{"formula": "Ca2BiNiO6", "sg": "I4/m", "xc": "ML-PBEsol+U", "static dielectric constant": 24.6}
{"formula": "a-Ge7Sb11Te82", "xc": "ML-r²SCAN+rVV10", "remark": "a learned potential made the glass", "formation energy [eV/atom]": 0.08}
{"formula": "SrYGeH", "sg": "#156", "case": "at 300 K", "xc": "ML-DFT-r2SCAN", "isotopically pure lattice thermal conductivity [W/(m K)]": 5.4}
{"formula": "Ba3Co8Cu(01-15) surface", "sg": "#160", "xc": "ML-DFT-r2SCAN", "surface energy [J/m²]": 0.57}
{"formula": "a-Al2O3 covered by crystalline ReZr", "xc": "ML-DFT-r2SCAN", "remark": "a learned potential made the glass; this method failed a lab check", "effective work function [eV]": 3.65}
{"formula": "Sr2LaGe6Ru6C3", "sg": "#44", "xc": "ML-DFT-r2SCAN", "estimated band gap [eV]": 0.00}
{"formula": "amorphous Al58Co35Zr7 oxide", "xc": "ML-r²SCAN+rVV10", "remark": "a learned potential made the glass", "Young's modulus [GPa]": 142}
{"formula": "β-Al1.5Ga0.5O3/β-Al0.5In0.25Ga1.25O3 interface, strained to β-Ga2O3 (−201)", "xc": "an ML model of a dielectric-dependent hybrid + SOC", "remark": "this method failed a lab check", "hole barrier from the first layer into the second [eV]": -0.51}
{"formula": "Co83Ta9B8 amorphous alloy", "xc": "ML-DFT-r2SCAN", "remark": "a learned potential made the glass", "density [g/cm³]": 9.93}
{"formula": "C16H36Ag2N4O5", "sg": "C2", "xc": "ML-r²SCAN+rVV10", "estimated band gap [eV]": 4.04}
{"formula": "Ac3SiO2N3", "sg": "#42", "xc": "ML-DFT-r2SCAN", "hole mass [m_e]": 1.04}
{"formula": "Mo3B2(110) [P4/mbm] on Sr2NI(0001) [R-3m]", "xc": "ML-r²SCAN+rVV10", "remark": "this method failed a lab check", "work of separation [J/m²]": 0.74}
{"formula": "Al10V5Co6Ir9", "sg": "#8", "xc": "ML-DFT-r2SCAN", "bulk modulus [GPa]": 226}
{"formula": "Fe2CoNi", "sg": "#47", "case": "Co–Ni exchange defect, charge: 0", "xc": "ML-DFT-r2SCAN", "energy to exchange two nearby atoms [eV]": -0.01}
{"formula": "MgPd5As", "sg": "#123", "xc": "ML-DFT-r2SCAN", "mean linear thermal expansion at 300 K [ppm/K]": 12.4}
{"formula": "Dy4PdCu", "sg": "#123", "xc": "ML-DFT-r2SCAN", "formation energy [eV per atom]": -0.38}
{"formula": "Y3Ga5GeO14", "sg": "#2", "xc": "ML-DFT-r2SCAN", "shear modulus [GPa]": 59}
{"formula": "Be5Pt20S18O27", "sg": "P1", "xc": "ML-PBE0", "formation energy [eV per atom]": -0.99}
{"formula": "Re(10-10)–1L PbI2 interface", "xc": "ML-r²SCAN+rVV10 with HSE06 band edges", "remark": "this method failed a lab check", "electron barrier [eV]": -0.14}
{"formula": "CaSc7Co7NiP8", "sg": "#14", "xc": "ML-DFT-r2SCAN", "remark": "without LO-TO splitting", "highest zone-center phonon [cm⁻¹]": 405}
{"formula": "TaZnPdRuPt9", "sg": "#115", "xc": "ML-DFT-r2SCAN", "estimated band gap [eV]": 0.00}
{"formula": "AgSbO3/LaAl0.25In0.75O3 interface, strained to PbTiO3 (001)", "xc": "an ML model of a dielectric-dependent hybrid + SOC", "remark": "this method failed a lab check", "hole barrier from the first layer into the second [eV]": 0.43}
{"formula": "a-C88H12 (2.201 g/cc)", "xc": "ML-r²SCAN+rVV10", "remark": "a learned potential made the glass", "Young's modulus [GPa]": 257}
{"formula": "a-SiO2 covered by Mo3Ru", "xc": "ML-DFT-r2SCAN", "remark": "a learned potential made the glass", "unrelaxed work of separation [J/m²]": 1.61}